Estimates for ideal, clean interfaces

When a face-centered cubic Al(100)/rhombohedral Pt$_3$Te$_4$(0001) stack is calculated with ML-predicted r2SCAN+rVV10, the ideal work of separation (W$_{sep}$) is 0.84 J/m2.

We ran ML-predicted r2SCAN+rVV10 on a tetragonal Cu$_2$HgGeS$_4$(110)/orthorhombic CdP$_2$(110) stack and found that its ideal work of separation (W$_{sep}$) is 0.63 J/m2.

When I4/mmm Gd2BiO2(101) on P-6m2 InSe(0001) is calculated with ML-predicted r2SCAN+rVV10 (remark: this method failed a lab check: work of separation), the ideal work of separation (W$_{sep}$) is 0.63 J/m2.

When a rhombohedral Ni$_3$Se$_2$(11$\bar{2}$0)/cubic PbS(100) stack is calculated with ML-predicted r2SCAN+rVV10 (remark: this method failed a lab check: work of separation), the ideal work of separation (W$_{sep}$) is 1.77 J/m2.

We ran ML-predicted r2SCAN+rVV10 on a MgCu2-type HfMo$_2$(110)/tetragonal CuAlS$_2$(110) stack (remark: this method failed a lab check: work of separation) and found that its ideal work of separation (W$_{sep}$) is 2.77 J/m2.

When an Al(001)/rock salt-type MgO(110) stack is calculated with ML-predicted r2SCAN+rVV10 (remark: this method failed a lab check: a work of adhesion's change between two substrates), the separation work is 1.68 J/m2.

We ran ML-predicted r2SCAN+rVV10 on Fm-3m TbAs(100) on P42/mnm GeO2(100) (remark: this method failed a lab check: work of separation) and found that its ideal work of separation (W$_{sep}$) is 1 J/m2.

When a Re(0001)/rock salt-type ZrC(110) stack is calculated with ML-predicted r2SCAN+rVV10 (remark: this method has passed no lab check, and failed one on pairs that react), the separation work is 4.92 J/m2.

When an orthorhombic NiSi(111)/γ-KNO$_3$(11$\bar{2}$0) stack is calculated with ML-predicted r2SCAN+rVV10 (remark: this method failed a lab check: work of separation), the ideal work of separation (W$_{sep}$) is 0.83 J/m2.

When a tetragonal NbTe$_4$(100)/orthorhombic Nb$_5$B$_6$(010) stack is calculated with ML-predicted r2SCAN+rVV10, the ideal work of separation (W$_{sep}$) is 2.84 J/m2.

When a cubic Ir(100)/cubic CdS(110) stack is calculated with ML-predicted r2SCAN+rVV10 (remark: this method failed a lab check: work of separation), the ideal work of separation (W$_{sep}$) is 2.18 J/m2.

When P63mc AlN(10-10) on R-3m MgCN2(01-12) is calculated with ML-predicted r2SCAN+rVV10, the ideal work of separation (W$_{sep}$) is 1.8 J/m2.

When Im-3m Mo(100) on Fdd2 Ba3P4(010) is calculated with ML-predicted r2SCAN+rVV10 (remark: this method failed a lab check: work of separation), the ideal work of separation (W$_{sep}$) is 2.26 J/m2.

We ran ML-predicted r2SCAN+rVV10 on Im-3m Nb(100) on Fm-3m Pt(111) and found that its ideal work of separation (W$_{sep}$) is 5.31 J/m2.

When I41md NbP(001) on P42/mnm SnO2(110) is calculated with ML-predicted r2SCAN+rVV10 (remark: this method failed a lab check: work of separation), the ideal work of separation (W$_{sep}$) is 3.58 J/m2.

When an orthorhombic Bi$_2$MoO$_6$(120)/cubic AlAs(110) stack is calculated with ML-predicted r2SCAN+rVV10, the ideal work of separation (W$_{sep}$) is 1.06 J/m2.

When a B2 HoHg(100)/spinel ZnCr$_2$O$_4$(100) stack is calculated with ML-predicted r2SCAN+rVV10 (remark: this method failed a lab check: work of separation), the ideal work of separation (W$_{sep}$) is 3.89 J/m2.

We ran ML-predicted r2SCAN+rVV10 on a cubic CoSi$_2$(110)/antifluorite K$_2$S(111) stack (remark: this method failed a lab check: work of separation) and found that its ideal work of separation (W$_{sep}$) is 0.44 J/m2.

We ran ML-predicted r2SCAN+rVV10 on P21/m Pt6Si5(001) on R-3m B6As(01-12) (remark: this method failed a lab check: work of separation) and found that its ideal work of separation (W$_{sep}$) is 2.84 J/m2.

When a pyrochlore Bi$_2$Ir$_2$O$_7$(100)/tetragonal SnO(001) stack is calculated with ML-predicted r2SCAN+rVV10 (remark: this method failed a lab check: work of separation), the ideal work of separation (W$_{sep}$) is 0.61 J/m2.

When Ce(111) on CdF2(111) (fluorite structure) is calculated with ML-predicted r2SCAN+rVV10 (remark: this method failed a lab check: a work of adhesion's change between two substrates), the separation work is 2.83 J/m2.

We ran ML-predicted r2SCAN+rVV10 on a scheelite-type SrZnF$_4$(112)/cubic GaAs(111)B stack and found that its ideal work of separation (W$_{sep}$) is 0.58 J/m2.

We ran ML-predicted r2SCAN+rVV10 on Fm-3m Pd(111) on Pnma InSbS3(001) (remark: this method failed a lab check: work of separation) and found that its ideal work of separation (W$_{sep}$) is 1.69 J/m2.

We ran ML-predicted r2SCAN+rVV10 on a tetragonal Hf$_3$Ge$_2$(111)/tetragonal K$_2$MgH$_4$(001) stack (remark: this method failed a lab check: work of separation) and found that its ideal work of separation (W$_{sep}$) is 0.71 J/m2.